Neural-network predictions (not simulated directly)

Compound	Symmetry	Case	Method	Remark	Result
interface of In$_{0.8125}$Ga$_{0.1875}$P with GaAs$_{0.9375}$Sb$_{0.0625}$ on GaAs$_{0.625}$Sb$_{0.375}$(001)	-	-	ML-HSE06 + spin-orbit coupling	this method failed a lab check	hole barrier from the first layer into the second -0.58 eV
SnSb2O7	Cmmm	-	ML-r²SCAN, quasi-harmonic to first order	-	mean linear thermal expansion at 300 K by r2SCAN 3.4 10⁻⁶/K
Hg$_2$ZnTe$_2$S	Imm2, No. 44	-	ML-r²SCAN+rVV10	-	bulk modulus 51.7 GPa
cubic ThP(100) deposited on hexagonal InN(11$\bar{2}$0), fit 4	-	-	ML-r²SCAN+rVV10 with HSE06 band edges	this method failed a lab check	electron barrier -0.84 eV
Hg$_2$GeTe$_2$Se$_2$	C2, No. 5	-	ML-r²SCAN+rVV10	-	formation energy -0.19 eV per atom
amorphous Nb45Ti46Si9 oxide	-	-	ML-r²SCAN+rVV10	a learned potential made the glass	Young's modulus 87 GPa
TiO$_2$(101) (I4$_1$/amd)/monoclinic ScAl$_3$N$_4$(010) [wurtzite (11-20)] interface	-	-	ML-r²SCAN+rVV10	this method failed a lab check	work of separation 1.66 J/m²
BeZn$_2$Si$_3$As$_6$	C2, No. 5	(100) face	ML-r2SCAN	-	surface energy 0.89 J/m²
Sr$_2$Mg$_2$CuSbAs$_2$	P2$_1$3, No. 198	-	ML-r²SCAN+rVV10	-	mean electron effective mass 0.74 electron masses
Mg$_{30}$HgZnSe$_{31}$	Pm, No. 6	-	ML-r²SCAN+rVV10	-	shear modulus 18.0 GPa
K$_4$(S$_2$)(CO$_3$)	Fdd2, No. 43	potassium vacancy hopping, ion charge: 2, path: the easiest	ML-HSE06 on a learned potential's paths	-	migration barrier 0.24 eV
RbPb3SiS4Br3	P63	(11-20) surface	ML-r2SCAN	-	surface energy 0.19 J/m²